Compound  Symmetry  System  Functional  Remark  Result
Cs2MgS  C2/m  -  ML-r2SCAN+rVV10  -  total solar absorptance of an opaque surface 70 %
CoCaTeO5  C2/c  -  ML-r2SCAN+U  -  E(lowest non-FM order) − E(FM) -8 meV per magnetic atom
V4CaSrO12  P4_2/mnm  -  ML-r2SCAN shifted to the HSE06 gap  -  energy at which direct absorption first reaches 1 per micrometre 4.5 eV
PrBO3  Pnma  S on O's site, in the growth that favours it most  ML-r2SCAN with HSE06 band edges  further charges may be stable  defect formation energy at the valence band maximum (q = +1) 0.1 eV
ScGeS3  P-31m  -  ML-r2SCAN+rVV10  -  zero-point vibrational energy (ZPVE) 43 meV per atom
PdCuTaTi  F-43m  -  ML-r2SCAN  -  reflectivity (450 nm) 46 %
Ir2Co9Ga3Mn2Sc2  P4/mmm  -  ML-r2SCAN  -  log-log slope of magnetic moment versus volume 1.1
TlPbIn2F9  Pm-3m  -  ML-r2SCAN+U shifted to the HSE06 gap  -  optical absorption coefficient for vertical transitions at a wavelength of 589 nm 0 per μm